Compound  Space group  Functional  Remark  Result
amorphous Zr61Bi34La5 oxynitride with 27% N  -  ML-DFT (r2SCAN)  a learned potential made the glass  static dielectric constant 27.9
Pt3Sn(111)/ML GeS contact  -  ML-r²SCAN+rVV10 with HSE06 band edges  this method failed a lab check  E_c − E_F at the interface 1.18 eV
β-Ga2O3(001)–Ni interface  -  ML-r²SCAN with HSE06 band edges  this method failed a lab check  E_c − E_F at the interface 1.06 eV
monoclinic ZrAl2O5  #15  ML-DFT (r2SCAN)  -  predicted VBM–CBM gap 4.42 eV